Within ML-r2SCAN+rVV10, the (1 1 0) orthorhombic SrB<sub>2</sub>Se<sub>6</sub> surface (Cmc2<sub>1</sub>, #36) (from the bulk band edges) is found to have an ionization energy of 5.54 eV.
The (201) surface of CaDy2PdO5 (P4/mbm) (from the bulk band edges) was studied in ML-hybrid DFT (HSE06) (remark: 4f levels left out), where its ionization energy equals 5.74 eV.
the (11-20) rhombohedral BeSe surface (R3m, #160) (from the bulk band edges) was studied in ML-DFT (r2SCAN), where its ionization energy equals 6.09 eV.
Within ML-r2SCAN+rVV10, the (2 1 1) tetragonal K<sub>3</sub>BeCl<sub>5</sub> surface (I4/mcm, #140) (from the bulk band edges) is found to have an ionization energy of 6.58 eV.
Within ML-r2SCAN+U, the (21-31) rhombohedral ordered LaGa<sub>0.5</sub>Al<sub>0.5</sub>O<sub>3</sub> surface (R-3, #148) (from the bulk band edges) is found to have an ionization energy of 6.58 eV.
The (011) surface of CsNaMo3O10 (P-1) (from the bulk band edges) was studied in ML-DFT (r2SCAN), where its ionization energy equals 7.36 eV.
Within ML-DFT (r2SCAN), the (0 1 1) orthorhombic K<sub>9</sub>MgBe<sub>2</sub>H<sub>15</sub> surface (Imm2, #44) (from the bulk band edges) is found to have an ionization energy of 4.09 eV.
the (3 0 -1) monoclinic ordered La<sub>2</sub>Mn<sub>2</sub>Si<sub>0.5</sub>Sn<sub>3.5</sub>O<sub>13</sub> surface (C2/c, #15) (from the bulk band edges) was studied in ML-hybrid DFT (HSE06), where its ionization energy equals 5.72 eV.
the (1 0 1) orthorhombic In<sub>2</sub>IrO<sub>6</sub> surface (Pnnm, #58) (from the bulk band edges) was studied in ML-hybrid DFT (HSE06), where its ionization energy equals 7.33 eV.
The (110) surface of CaGeO3 (P21/c) (from the bulk band edges) was studied in ML-hybrid DFT (HSE06), where its ionization energy equals 7.72 eV.
Within ML-r2SCAN+rVV10, the (110) surface of Rb2SiSb (Cmcm) (from the bulk band edges) is found to have an ionization energy of 1.98 eV.
Within ML-hybrid DFT (HSE06), the (0 1 0) orthorhombic AgHg<sub>2</sub>BSe<sub>4</sub> surface (Pmn2<sub>1</sub>, #31) (from the bulk band edges) is found to have an ionization energy of 5.86 eV.
the (1 2 1) orthorhombic TmFeO<sub>3</sub> surface (Pnma, #62) (from the bulk band edges) was studied in ML-hybrid DFT (HSE06) (remark: 4f levels left out), where its ionization energy equals 7.38 eV.
Within ML-r2SCAN+rVV10, the (10-11) trigonal BaCd<sub>2</sub>As<sub>2</sub> surface (P-3m1, #164) (from the bulk band edges) is found to have an ionization energy of 3.77 eV.
Within ML-r2SCAN+rVV10, the (1 1 0) orthorhombic RbCu<sub>2</sub>Br<sub>3</sub> surface (Cmcm, #63) (from the bulk band edges) is found to have an ionization energy of 4.68 eV.
the (0 0 1) monoclinic ordered Sb<sub>2</sub>Te<sub>1.5</sub>Se<sub>1.5</sub> surface (C2/m, #12) (from the bulk band edges) was studied in ML-r2SCAN+rVV10, where its ionization energy equals 4.87 eV.
the (1 0 -1) monoclinic La<sub>2</sub>Dy<sub>2</sub>S<sub>3</sub>O<sub>20</sub> surface (P2<sub>1</sub>, #4) (from the bulk band edges) was studied in ML-hybrid DFT (HSE06) (remark: 4f levels left out), where its ionization energy equals 8.71 eV.
Within ML-hybrid DFT (HSE06), the (10-10) surface of YCo(CN)6 (P63/mmc) (from the bulk band edges) is found to have an ionization energy of 8.68 eV.
the (0 2 1) orthorhombic CaGa<sub>2</sub>O<sub>4</sub> surface (Cmcm, #63) (from the bulk band edges) was studied in ML-hybrid DFT (HSE06), where its ionization energy equals 7.85 eV.
Within ML-r2SCAN+rVV10, the (0 1 0) orthorhombic Cs<sub>2</sub>ZnI<sub>4</sub> surface (Pmn2<sub>1</sub>, #31) (from the bulk band edges) is found to have an ionization energy of 5.84 eV.
Within ML-hybrid DFT (HSE06), the (11-20) rhombohedral AgHF<sub>2</sub> surface (R-3m, #166) (from the bulk band edges) is found to have an ionization energy of 7.66 eV.
the (0 0 1) orthorhombic Ca(NH<sub>3</sub>)<sub>2</sub>(BH<sub>4</sub>)<sub>2</sub> surface (Pbcn, #60) (from the bulk band edges) was studied in ML-hybrid DFT (HSE06), where its ionization energy equals 7.58 eV.
Within ML-hybrid DFT (HSE06), the (1 1 -3) monoclinic Cu<sub>2</sub>MgSiSeS<sub>3</sub> surface (Cm, #8) (from the bulk band edges) is found to have an ionization energy of 6.08 eV.
The (100) surface of NaAgF4 (I4/mcm) (from the bulk band edges) was studied in ML-hybrid DFT (HSE06), where its ionization energy equals 10.45 eV.
Within ML-r2SCAN+rVV10, the (10-17) rhombohedral RbPtPaTe<sub>3</sub> surface (R3m, #160) (from the bulk band edges) is found to have an ionization energy of 4.34 eV.
the (0 1 1) monoclinic K<sub>2</sub>GeCl<sub>6</sub> surface (P2<sub>1</sub>/c, #14) (from the bulk band edges) was studied in ML-r2SCAN+rVV10, where its ionization energy equals 7.19 eV.
the (1 0 1) tetragonal Pb<sub>2</sub>ZrO<sub>5</sub> surface (I4/mmm, #139) (from the bulk band edges) was studied in ML-r2SCAN+rVV10, where its ionization energy equals 5.79 eV.
Within ML-DFT (r2SCAN), the (100) surface of Na5CrO4N (Cmc21) (from the bulk band edges) is found to have an ionization energy of 3.27 eV.
the (10-10) hexagonal Li<sub>2</sub>ZrN<sub>2</sub> surface (P6<sub>3</sub>mc, #186) (from the bulk band edges) was studied in ML-DFT (r2SCAN), where its ionization energy equals 3.21 eV.
Within ML-r2SCAN+rVV10, the (1 1 0) monoclinic BaSr<sub>2</sub>La<sub>3</sub>Ag<sub>3</sub>S<sub>9</sub> surface (P2/m, #10) (from the bulk band edges) is found to have an ionization energy of 5.02 eV.
the (10-14) rhombohedral NaBiS<sub>2</sub> surface (R-3m, #166) (from the bulk band edges) was studied in ML-DFT (r2SCAN), where its ionization energy equals 4.98 eV.
Within ML-hybrid DFT (HSE06), the (010) surface of CsVB2O6 (Pmn21) (from the bulk band edges) is found to have an ionization energy of 7.48 eV.